Machine-learning estimates, not calculations

the GeTe(100) (Fm-3m)/AgIn5Se8(001) (P-42m) interface was studied in ML-r2SCAN+rVV10, where its ideal work of separation equals 0.43 J/m2.

a Hf(0001) coating on KBr(110) was studied in ML-r2SCAN+rVV10 (remark: this method failed a lab check: a work of adhesion's change between two substrates), where its ideal work of separation equals 0.73 J/m2.

Within ML-r2SCAN+rVV10, the MgCu2(111) (Fd-3m)/PtSe2(0001) (P-3m1) interface is found to have an ideal work of separation of 1.26 J/m2.

the TaN(10-10) (P-62m)/Ni3C(11-23) (R-3c) interface was studied in ML-r2SCAN+rVV10, where its ideal work of separation equals 4.22 J/m2.

Within ML-r2SCAN+rVV10, the Ir4Si5(001) (P21/m)/TmMg(100) (Pm-3m) interface is found to have an ideal work of separation of 3.79 J/m2.

the Zn2SnO4(001) (Imma) [spinel (100)]/YCuS2(100) (Pnma) interface was studied in ML-r2SCAN+rVV10, where its ideal work of separation equals 0.86 J/m2.

the TiTe2(0001) (P-3m1)/V6C5(0001) (P3112) interface was studied in ML-r2SCAN+rVV10, where its ideal work of separation equals 0.87 J/m2.

Within ML-r2SCAN+rVV10, P6/mmm YSi2(10-10) on Fd-3m C(100) (remark: this method failed a lab check: work of separation) is found to have an ideal work of separation of 3.55 J/m2.

the YSi(010) (Cmcm)/AuSn4(001) (Ccce) interface was studied in ML-r2SCAN+rVV10, where its ideal work of separation equals 1.57 J/m2.

the MoB2(10-14) (R-3m)/MgBe2N2(0001) (P-3m1) interface was studied in ML-r2SCAN+rVV10 (remark: this method failed a lab check: work of separation), where its ideal work of separation equals 1.28 J/m2.

P4132 Nb3Al2C(100) on P-3m1 La2O2S(0001) was studied in ML-r2SCAN+rVV10 (remark: this method failed a lab check: work of separation), where its ideal work of separation equals 1.49 J/m2.

the Pd(111) (Fm-3m)/TiO2(101) (I41/amd) interface was studied in ML-r2SCAN+rVV10 (remark: this method failed a lab check: work of separation), where its ideal work of separation equals 1.01 J/m2.

Within ML-r2SCAN+rVV10, an Au(001) coating on KBr(110) (remark: this method failed a lab check: a work of adhesion's change between two substrates) is found to have an ideal work of separation of 0.49 J/m2.

Within ML-r2SCAN+rVV10, the ErSb(100) (Fm-3m)/TiGa3(001) (I4/mmm) interface is found to have an ideal work of separation of 1.66 J/m2.

Within ML-r2SCAN+rVV10, the ZnTe(100) (F-43m)/Sr3As4(110) (Fdd2) interface is found to have an ideal work of separation of 0.7 J/m2.

the In(101) (I4/mmm)/MgAl2O4(110) (Fd-3m) interface was studied in ML-r2SCAN+rVV10 (remark: this method failed a lab check: work of separation), where its ideal work of separation equals 0.67 J/m2.

Ccce AuSn4(010) on Fm-3m LaTe(100) was studied in ML-r2SCAN+rVV10, where its ideal work of separation equals 1.35 J/m2.

the Ir4Si5(001) (P21/m)/Ti3Al(20-21) (P63/mmc) interface was studied in ML-r2SCAN+rVV10, where its ideal work of separation equals 4 J/m2.

P6222 NbGe2(0001) on Fm-3m Al(111) was studied in ML-r2SCAN+rVV10, where its ideal work of separation equals 2.89 J/m2.

Within ML-r2SCAN+rVV10, the ZrB12(111) (Fm-3m)/BaAgP(0001) (P63/mmc) interface (remark: this method failed a lab check: work of separation) is found to have an ideal work of separation of 1.33 J/m2.

a Sb(0001) coating on Sr-terminated SrVO3(001) was studied in ML-r2SCAN+rVV10 (remark: this method has passed no lab check, and failed one on pairs that react), where its ideal work of separation equals 0.62 J/m2.

Within ML-r2SCAN+rVV10, P4/nmm PrOI(001) on P21/c NdSe2(100) is found to have an ideal work of separation of 0.42 J/m2.

the NbAs2(20-1) (C2/m)/Ba3SnO(111) (Pm-3m) interface was studied in ML-r2SCAN+rVV10, where its ideal work of separation equals 1.96 J/m2.

P21/m Ir4Si5(001) on Pnma PtGe(001) was studied in ML-r2SCAN+rVV10, where its ideal work of separation equals 3.32 J/m2.